# Machine-learning estimates for possibly hypothetical materials

formula	symmetry	case	theory	remark	result
bilayer of TaTeI	-	-	ML-r2SCAN+rVV10	this method failed a lab check	separation energy per unit area 0.292 J m-2
cubic magnesium silicide	Fm$\bar{3}$m	(111)-oriented surface, from the bulk band edges	ML-HSE06	-	ionization energy 3.30 eV